Estimates, from a fitted model

# ML-estimated band gap [eV]; ML-estimated heat of formation [eV/at.]; ML-estimated Debye temperature [K]; ML-estimated thermal conductivity [W/(m K)]
GeTe₀.₃S₀.₇: 0.96 -0.29 229 0.89
Er₁.₇₅Tm₀.₂₅S₃O₁₂: 7.08 -2.39 345 2.25
Te₆BrCl₂F₃: 1.68 -0.80 152 0.67
AlCuP₂S₆: 2.89 -0.60 269 2.62
Eu₃In₂Ga₃O₁₂: 3.10 -2.66 426 4.79
BaSi2Bi2O8: 3.74 -2.49 337 1.39
Ge₀.₉TePb₀.₁: 0.57 -0.22 201 1.16
KRb₂AsS₄: 3.00 -1.05 175 0.87
Ga5AgPb4Se6S6: 1.89 -0.64 190 0.63
CuGaS0.46Se1.54: 1.88 -0.61 278 3.04
Cu₃PSe₂.₉Te₀.₁S: 1.53 -0.24 269 1.40
CsGdO₂: 4.41 -2.91 282 2.18
SnCl₄: 4.64 -1.07 135 1.25
CsEuNd3S6: 1.79 -2.29 236 1.04
Mn₀.₀₅Ni₀.₉₅Se₂: 0.37 -0.35 292 3.03
K10Zn3Si6S20: 3.76 -1.28 252 1.05